crystal, space group, system, functional, remark, result
TlGa3I4, "Cmmm, no. 65", -, "ML-r2SCAN+rVV10, without spin-orbit coupling, over all directions", -, electron effective mass 0.268 electron masses
K3HSe2O8 (tripotassium hydrogen diselenate), "C2/c, no. 15", Mg(H), ML-DD-RSH-CAM, further charges may be stable, transition level above valence band (0/-1) 5.36 eV
amorphous Al2O3 with a crystalline AlW metal gate, -, -, ML-r²SCAN, a learned potential made the glass, unrelaxed work of separation 2.29 J/m²
Ba2RuN2, "I4/mmm, no. 139", -, ML-HSE, -, estimated band gap 0.00 eV
BaO9Sn2, "P-4m2, no. 115", -, "ML-r2SCAN, quasi-harmonic to first order", -, mean linear thermal expansion at 300 K by r2SCAN 12.6 10⁻⁶/K
Pa3Te2I6, "P3m1, no. 156", -, ML-r2SCAN+D4, -, formation energy -1.12 eV per atom
Ni2Si on AlGaN2(000-1), -, -, ML-r2SCAN with HSE06 band edges, this method failed a lab check, electron barrier 1.82 eV
Rh2CrGe, "Fm-3m, no. 225", (110) slab, ML-RPBE, -, adsorption energy of N by RPBE -0.31 eV
Ta2PdTe4, "P-1, no. 2", -, ML-HSE, -, estimated band gap 0.00 eV
"Zn0.1875Mg0.8125Se0.625Te0.375/InP0.5As0.5 heterostructure, strained to GaSb (001)", -, -, ML-HSE06 with spin–orbit coupling, this method failed a lab check, electron barrier from the first layer into the second -1.13 eV
K2CaZn2H8, "P-1, no. 2", -, ML-r²SCAN, -, electron effective mass 0.87 electron masses
"F-43m AlSb(111)A on R-3m Bi2Te2Se(0001), fit 2", -, -, ML-r2SCAN+rVV10 with HSE06 band edges, -, valence offset (film less substrate) 0.81 eV
amorphous HfSiO4 with a crystalline Ti3ZrN4 metal gate, -, -, ML-r²SCAN, a learned potential made the glass; this method failed a lab check, effective work function 3.84 eV
YTaB4, "Cmmm, no. 65", -, ML-r²SCAN, -, plasma frequency 3.39 eV
B2Mg2PtAuIn2, "P-4m2, no. 115", -, ML-r²SCAN, -, plasma frequency 5.58 eV
Zr4CSb2N, P-3m1, -, ML-r²SCAN, -, shear modulus 63 GPa
non-crystalline In0.48Al0.24Hf0.18Sn0.1O1.64, -, -, ML-r2SCAN+rVV10, a learned potential made the glass, density 6.65 g/cm³
NaBr·2H2O, "P21/c, no. 14", Gd(Na), ML-r2SCAN+rVV10 with HSE06 band edges, further charges may be stable; 4f levels left out, transition level above valence band (+1/0) 5.42 eV
Ac6UO12, "R-3, no. 148", -, "ML-r2SCAN, quasi-harmonic to first order", -, mean linear thermal expansion at 300 K by r2SCAN 8.6 10⁻⁶/K
Ni5Pt6As, "Immm, no. 71", -, ML-r²SCAN, -, formation energy -0.12 eV per atom
TlLi3In6SiS13, "P1, no. 1", (100) slab, ML-r2SCAN+rVV10, -, surface energy 0.50 J/m²
amorphous Ni42P36Zr22, -, -, ML-r²SCAN, a learned potential made the glass, density 6.58 g/cm³
Mg2NiRh, "Fm-3m, no. 225", (111) slab, an ML model of the study of adsorption in HSE06+D4 (starting from r2SCAN's structures), -, adsorption energy of H2O by HSE06+D4 -0.83 eV
Mg7Rh3, C2/m, (10-5) surface, ML-r²SCAN, -, work function 3.75 eV